Neural-network predictions (not simulated directly):

We ran ML-DFT (r2SCAN) on YMg2Au4Fe (R-3m) and found that its lowest plasmon excitation energy is 11.5 eV.

We ran ML-r2SCAN+rVV10 shifted to the HSE06 gap on ordered KBr₀.₅Cl₀.₅ (P4/mmm) and found that its optical birefringence (λ → ∞) is 0.0013.

When Zn(0001) on a CaO(110) substrate is calculated with ML-r2SCAN+rVV10, the interfacial separation is 2.43 Å.

We ran ML-DFT (r2SCAN) on hafnium triselenide (P2₁/m) and found that its cV(298 K) is 0.230 J/(g K).

When Cs₃Ca₂UTe₆ (C2/m) is calculated with ML-r2SCAN+rVV10 shifted to the HSE06 gap, the 589 nm absorption coefficient due to k-conserving transitions is 10.3 per μm.

When MgZrBr6 (C2/m) is calculated with ML-r2SCAN+rVV10 shifted to the HSE06 gap, the predicted optical absorption onset relative to Eg is 0.182 eV.

We ran ML-DFT (r2SCAN) on Zr₇Zn₁₂W₂₁ (Cmmm) and found that its R(450 nm) is 53.8 %.

When Sr₂CoPdO₆ (C2/m) is calculated with ML-r2SCAN+U, the DOS spin polarization at EF is -95 %.

We ran ML-DFT (r2SCAN) on AgZn₃AlS₅ (P1) and found that its VB1–VB2 splitting is 0.033 eV.

When the interface of Zn₀.₈₇₅Cd₀.₁₂₅S₀.₃₇₅Se₀.₆₂₅ with InAlAs (In content 12.5%) on a (001) In₀.₂₃₂Ga₀.₇₆₈As substrate is calculated with ML-HSE06 + SOC, the predicted band gap of the first layer is 2.19 eV.

When BaCu (Pnma) is calculated with ML-DFT (r2SCAN), the single-crystal elastic constant C66 is 11.3 GPa.

We ran ML-DFT (r2SCAN) on Sc2Si4O11 (P21/c) (at 300 K) and found that its median mean free path of heat carriers is 27.6 nm.